Surrogate-model predictions

Task: estimate the estimated r²SCAN+rVV10 result for Fm-3m HfC(100) on Pnma BaI2(100) (remark: this method failed a lab check: work of separation).
Answer: work of separation per unit area 0.3 J/m²

Q: What does estimated r²SCAN+rVV10 give for P42/mnm CoGa3(111) on F-43m InAs(111)A (remark: this method failed a lab check: work of separation)?
A: The work of separation per unit area is 1.7 J/m².

Q: What does estimated r²SCAN+rVV10 give for W (100) (Im-3m) covered by PrMg2 (100) (Fd-3m)?
A: The work of separation per unit area is 3.5 J/m².

Q: What does estimated r²SCAN+rVV10 give for P63/mmc Tm(0001) on P63/mcm Zr5Si3(10-11)?
A: The work of separation per unit area is 2.9 J/m².